Li2Sr3Sc2O5Se2 (105) surface in I4/mmm by ML-r2SCAN => ionization potential (IP) 3.78 eV
Ac2BiAsP (11-1) surface in P1 by ML-r2SCAN+rVV10 => ionization potential (IP) 3.83 eV
BeGa2C2 (100) surface in P-4m2 by ML-r2SCAN => ionization potential (IP) 4.33 eV
Rb2Sn2Ge2O7 in P-3m1, (0001) surface by ML-r2SCAN => ionization potential (IP) 4.10 eV
Li2I3 (001) surface in C2/m by ML-r2SCAN => ionization potential (IP) 6.40 eV
NdCuTe2 (101) surface in P21/c by ML-r2SCAN (remark: 4f levels left out) => ionization potential (IP) 4.86 eV
Tm6NpO12 (0001) surface in R-3 by ML-r2SCAN (remark: 4f levels left out) => ionization potential (IP) 5.60 eV
SbF3 (antimony trifluoride) in P4/nmm, (103) slab by ML-r2SCAN+rVV10 => ionization potential (IP) 7.32 eV
NiAl6MnO12 (01-12) surface in R-3 by ML-r2SCAN => ionization potential (IP) 6.28 eV
NaPr2TaO6 in P21/c, (10-1) surface by ML-r2SCAN (remark: 4f levels left out) => ionization potential (IP) 5.63 eV
SrYAl3O7 (010) surface in Cmm2 by ML-r2SCAN => ionization potential (IP) 5.14 eV
SnGe2As2S8 (001) surface in Amm2 by ML-r2SCAN => ionization potential (IP) 5.93 eV